Formula, Symmetry, Case, Functional, Remark, Result
"amorphous tin-tellurium-sulfur (44 at.% Sn, 37 at.% Te and 19 at.% S)", -, -, ML-r2SCAN+rVV10, a learned potential made the glass, Young's modulus of elasticity 24.9 GPa
rhombohedral InSe(0001)/tetragonal PbF4(001), -, -, ML-r2SCAN+rVV10 with HSE06 band edges, -, valence band offset ΔE_v (positive if lower in PbF4) 3.69 eV
Ru2La, P63/mmc, -, ML-PBEsol+SOC, -, intrinsic resistivity at 300 K 96 μΩ-cm
Sr3Ga2P4, "C2/c, monoclinic", silicon-on-gallium substitution (SiGa), ML-HSE06 hybrid DFT, further charges may be stable, donor level (+/0) above E_v 1.66 eV
Ag2CuGaTi4, P2/m, -, ML-r2SCAN+U, -, bulk modulus B 119 GPa
Ge8BMo19W7, P4/mmm, -, ML-r2SCAN meta-GGA, -, intraband plasma frequency 4.20 eV
PtAuVS2, Cmc21, (110) surface, ML-r2SCAN meta-GGA, -, γ_surf 0.62 J m-2
Ba2CaHo6Pd3O15, P4/mbm, -, ML-r2SCAN meta-GGA, -, high-frequency dielectric constant ε_∞ 5.03
Rb3Ca2BiO6, P21, Zr on O's site, ML-HSE06 hybrid DFT, further charges may be stable, acceptor ionization energy (0/−) 2.84 eV
Nb12In15Ge3AsPb5, "C2, monoclinic", (20-1) face, ML-RPBE, -, H adsorption energy (RPBE) -0.43 eV
stannite-type Ag2ZnGeSe4, -, (001) face, ML-r2SCAN+rVV10, -, ionization potential (IP) 5.03 eV
Nb7Ge3, "I4/mcm, tetragonal", -, ML-r2SCAN meta-GGA, -, formation energy per atom -0.45 eV atom⁻¹
Al0.25Ga0.75As0.9375P0.0625/AlAs on AlAs(001), -, -, ML-HSE06+SOC, this method failed a lab check, valence band offset ΔE_v (positive if lower in AlAs) 0.43 eV
AlCu2O4, C2/c, -, ML-r2SCAN meta-GGA, -, hole effective mass 5.2 m₀
stannite Ag2ZnSiS4, -, (110) face, an ML model of the study of adsorption in HSE06+D4 (starting from r2SCAN's structures), -, energy change on hydrogen adsorption using the HSE06 hybrid functional with Grimme's D4 dispersion 0.85 eV
double-layer NiPTe3, -, -, ML-r2SCAN+rVV10, this method failed a lab check, interfacial work of separation 0.317 J m-2
Ta6MoN7, "P-6, hexagonal", (11-2) face, ML-r2SCAN meta-GGA, -, work function 4.17 eV
"SrSn0.75Ti0.25O3/NaNbO3 heterostructure, pseudomorphic on PbTiO3(001)", -, -, an ML model of a dielectric-dependent hybrid+SOC, this method failed a lab check, conduction band offset ΔE_c (positive if lower in SrSn0.75Ti0.25O3) -1.69 eV
"β-Al0.75In0.25GaO3/β-(Al0.75Ga0.25)2O3 heterostructure, pseudomorphic on β-Ga2O3(−201)", -, -, an ML model of a dielectric-dependent hybrid+SOC, this method failed a lab check, conduction band offset ΔE_c (positive if lower in β-Al0.75In0.25GaO3) 0.67 eV
K3Al4(AsO4)2F9, P21/m, -, ML-r2SCAN meta-GGA, -, hole effective mass 7.2 m₀
AgCuZnGeTe4, "I-4, tetragonal", carriers: electrons, "ML-HSE06 with spin-orbit coupling where it matters, over all directions", -, m_e* 0.182 m₀
SrMgIrZn, "R3m, rhombohedral", -, ML-r2SCAN meta-GGA, -, predicted band gap E_g 0.00 eV
Fe5Ta7, "C2/m, monoclinic", (312) face, ML-RPBE, -, C adsorption energy (RPBE) 0.58 eV
TlNF5, "P-1, triclinic", -, ML-HSE06 hybrid DFT, -, predicted band gap E_g 3.75 eV
amorphous ZrO2 covered by Ti3Co, -, -, ML-r2SCAN meta-GGA, a learned potential made the glass, unrelaxed work of separation 4.21 J m-2
amorphous Ti/Lu-doped GeO2 (12 cation % Ti and 4 cation % Lu), -, -, ML-r2SCAN meta-GGA, a learned potential made the glass, static dielectric constant 6.86
film of monoclinic SrSiO3(10-1) on hexagonal TaSi2(0001), -, -, ML-r2SCAN+rVV10, this method failed a lab check, separation work 1.10 J m-2
WO3(001)–TiAl(101) interface, -, -, ML-r2SCAN+rVV10 with HSE06 band edges, -, n-SBH -0.02 eV
PtS2, P-3m1, "P on S's site, in the growth that favours it most", ML-r2SCAN+rVV10 with HSE06 band edges, further charges may be stable, midgap formation energy 1.19 eV
Al(TeO3)Sb, "P21/c, monoclinic", -, ML-HSE06 hybrid DFT, -, high-frequency dielectric constant ε_∞ 5.50
"In0.25Al0.625Ga0.125As0.25P0.75/GaAs heterostructure, pseudomorphic on Al0.75Ga0.25As(001)", -, -, ML-HSE06+SOC, this method failed a lab check, conduction band offset ΔE_c (positive if lower in In0.25Al0.625Ga0.125As0.25P0.75) -0.07 eV
La3AlO6, "Cmc21, orthorhombic", "antisite aluminum on the lanthanum sublattice (AlLa), in the growth that favours it most", ML-r2SCAN with HSE06 band edges, further charges may be stable, midgap formation energy 2.49 eV